Surrogate-model predictions

| formula | symmetry | case | theory | remark | result |
|---|---|---|---|---|---|
| BaSrGa2Se5 | P63/m | - | ML-r2SCAN+rVV10 | - | predicted VBM–CBM gap 1.7 eV |
| MgSnSi | Pnma | - | ML-DFT (r2SCAN) | - | bulk elastic modulus 51 GPa |
| Sr2CaHg2 | P4/mbm | Sr_Ca–Ca_Sr double antisite, charge: 0 | ML-DFT (r2SCAN) | - | formation energy of a close antisite pair 0.0 eV |
| (010)-oriented Pd3In2 surface | Cmmm | - | ML-DFT (r2SCAN) | - | specific surface energy 1.1 J m⁻² |
| crystalline Ru3W on top of ZrO2 | - | - | ML-DFT (r2SCAN) | a learned potential made the glass; this method failed a lab check | effective work function 4.3 eV |
| (001)-oriented Mo3Te5 surface | C2/m | - | ML-r2SCAN+rVV10 | - | WF 4.7 eV |
| K2LaNpTe4 | P21 | Va_Np center, at the allowed chemical potentials that minimize its formation energy | ML-r2SCAN+rVV10 with HSE06 band edges | further charges may be stable | formation energy for E_F in the middle of the band gap 1.1 eV |
| Ac49P6Se17 | P1 | - | ML-r2SCAN+rVV10 | - | predicted VBM–CBM gap 0.0 eV |
| Fr2RbAgBr6 | Fm-3m | - | ML-hybrid DFT (HSE06) | - | predicted VBM–CBM gap 0.8 eV |
| B3Al(NO2)4(NO3)16 | P-1 | - | ML-HSE06+D3 | - | ΔE_f -0.4 eV per atom |
| orthorhombic antiperovskite Sr3SiO (010)/rock-salt HoN (100) interface | - | - | ML-r2SCAN+rVV10 with HSE06 band edges | 4f levels left out | VBO (Sr3SiO relative to HoN) 1.2 eV |
| Sr5Ge4 | I4/m | - | ML-DFT (r2SCAN) | - | predicted VBM–CBM gap 0.0 eV |